# ML estimates for known or invented materials

Calculations on AlB2-type YSi2(10-11) deposited on Cu(111), fit 2 with ML-r2SCAN+rVV10 (remark: this method failed a lab check) yield an ideal work of separation (W_sep) of 2.46 J m⁻².
Calculations on NiB(110) deposited on CuGaSe2(110) with ML-r2SCAN+rVV10 (remark: this method failed a lab check) yield an ideal work of separation (W_sep) of 1.48 J m⁻².
Calculations on SrO(100) deposited on MoSe2(0001) with ML-r2SCAN+rVV10 (remark: this method failed a lab check) yield an ideal work of separation (W_sep) of 0.41 J m⁻².
With ML-r2SCAN+rVV10, we obtain for In4Sn3O12(001) deposited on SrCaSi(100) (remark: this method failed a lab check) an ideal work of separation (W_sep) of 2.40 J m⁻².
With ML-r2SCAN+rVV10, we obtain for Cu2O(110) deposited on Cu(110), fit 3 (remark: this method failed a lab check) an ideal work of separation (W_sep) of 2.48 J m⁻².
Calculations on BaMg2P2(0001) deposited on CaZn2P2(0001) with ML-r2SCAN+rVV10 (remark: this method failed a lab check) yield an ideal work of separation (W_sep) of 1.11 J m⁻².
With ML-r2SCAN+rVV10, we obtain for PdGe(101) deposited on MgSe2(100) (remark: this method failed a lab check) an ideal work of separation (W_sep) of 1.01 J m⁻².
With ML-r2SCAN+rVV10, we obtain for I41/amd TiO2(101) on R-3m Ca2AsI(0001) (remark: this method failed a lab check) an ideal work of separation (W_sep) of 0.24 J m⁻².